Learned estimates of DFT results for possibly hypothetical materials (not calculations)

[ML-r2SCAN meta-GGA] AlGePo (space group No. 166): electron polaron mass = 0.102 m_e